crystal, functional, remark, conduction band offset (second layer relative to the first layer) [eV]
interface of Ga0.875Al0.125P with Ga0.3125Al0.6875P grown on GaAs(001), ML-HSE06 with spin–orbit coupling, this method failed a lab check, -0.18
interface of Zn0.125Cd0.875S0.25Se0.75 with GaSb grown on GaSb(001), ML-HSE06 with spin–orbit coupling, this method failed a lab check, 0.58
interface of Zn0.4375Hg0.5625S with InSb0.5625P0.4375 grown on AlAs0.125Sb0.875(001), ML-HSE06 with spin–orbit coupling, this method failed a lab check, 0.53
interface of Al0.875Ga0.125P0.1875Sb0.8125 with Al0.5625Ga0.4375As0.3125P0.6875 grown on GaSb(001), ML-HSE06 with spin–orbit coupling, this method failed a lab check, -0.62